Estimates, from a fitted model

# ML-estimated elastic stiffness c_12 [GPa]
Ca$_{0.96}$Pr$_{0.04}$ = 15.6
Br$_4$Pb = 9.6
Ca$_4$I$_6$O = 14.1
PS$_2$ = 4.97
Pt0.1Ga0.9 = 46.5
Mn$_{2.43}$Fe$_{0.47}$Cd$_{0.0012}$Ca$_{0.1188}$Al$_{1.98}$Si$_3$O$_{12}$ = 110
LuFe2B2C = 138
Fe0.38Ni0.62 = 142
KTl4Pt2Cl13 = 14.6
La2CrMgCoO7 = 108
Fe$_{0.9}$Cu$_{0.1}$ = 121
Cs2Sn2S3 = 7.3
I1.9Cl0.1 = 7.1
Li$_3$ScZn$_3$F$_{12}$ = 53
F2 = 3.57
Sr(BrO$_3$)$_2$ (strontium bromate) = 22.7
CoBi$_{25}$O$_{39}$ = 25.9
Sm2CBr2 = 32.4
MgIrCl$_6$ = 8.1
ordered K$_{0.5}$Rb$_{0.5}$Br = 6.0
RbEu6H9Cl4 = 17.4
SrRuF6 = 37.1
TaAl2 = 92
Ag$_{0.6}$Sn$_{0.4}$ = 61